# ML estimates for known or invented materials (not first-principles results)

When the interface between WZn and a-HfSiO4, interfacial oxygen 2 nm⁻² is calculated with ML-DFT (r2SCAN) (remark: a learned potential made the glass; this method failed a lab check), the effective gate work function φ_m,eff is 4.53 eV.

We ran ML-DFT (r2SCAN) on TbSe5Sb4 (P-3m1, no. 164) and found that its shear modulus of elasticity is 12.4 GPa.

We ran ML-DFT (r2SCAN) on a dilute Bi solute in In (Fm-3m, no. 225) and found that its impurity solution energy relative to its pure element is 0.40 eV.

We ran ML-HSE06 + spin-orbit coupling on the In0.125Ga0.875As0.25Sb0.75–In0.1875Al0.1875Ga0.625As heterointerface grown on GaAs(110) (remark: this method failed a lab check) and found that its valence band discontinuity ΔE_v (positive if higher in In0.125Ga0.875As0.25Sb0.75) is 1.02 eV.